Calculated results with some random noise added

ferroelectric orthorhombic HfO2, C on O's site next to Mg on Hf's site by approximate HSE06 (remark: C_O–Mg_Hf(-2) has rearranged away from the named sites; the host may rearrange around C_O–Mg_Hf(-2)) → pair binding energy (C_O(0) + Mg_Hf(-2) → C_O–Mg_Hf(-2)) 0.3 eV